Estimates, from a fitted model

Columns: ML-estimated static dielectric constant; ML-estimated fusion temperature [kelvin]
Eu1 Fe1 O9 Sc4 | 20.6 2185
K0.06Rb0.94Cl | 4.90 941
H6 Na1 O6 Te1 Tl1 | 9.4 590
Ca4 O11 Pt2 Rh2 | 13.1 1814
Bi1 O3 Pr1 [Pnma] | 34.1 1673
Zn1.92O0.9P0.108As0.072 | 15.4 1301
Mg1 O4 Sr3 | 13.3 2281
B2 I1 K1 O6 | 7.0 829
Mg0.96Fe0.04O | 10.5 2614
O8 Ti3 W1 | 57 1955
O12 Sc1 Sr3 Ta3 | 31.1 2007
Na3TaCr2As2O12 | 9.5 1517
LaTbO3 | 27.8 2519
Ga2 Ge1 Te1 | 15.3 911
Ba0.03Ca0.97LaGaO4 | 20.5 1970
TlAsO2 | 16.4 763
Ce1 O6 P1 Ti1 | 17.3 1777
Ba1.92La0.016Ce0.024Nd0.04MgSi2O7 | 8.8 1863
Nb1 Nd1 O6 Sr2 | 30.7 2518
Na2 O4 Sr1 Ti1 [Fm-3m] | 12.4 1599
K2Mg3As4H4O12 | 6.8 864
Cu3 O30 Ta6 W2 Zr3 | 30.6 1768
Ga0.99Mn0.01O2 | 10.9 1534
Li10 O17 W4 | 9.1 1167